Calculated results with some random noise added

{"formula": "orthorhombic Si2N2O", "case": "Al on Si's site next to B on Si's site", "xc": "approximate HSE06", "location of ε(-1/-2) above the valence band edge [eV]": 1.93}
{"formula": "3C-GaP", "case": "complex of a N_P substitution and interstitial hydrogen", "xc": "approximate HSE06", "energy of the +1/0 transition above the valence band top [eV]": 1.31}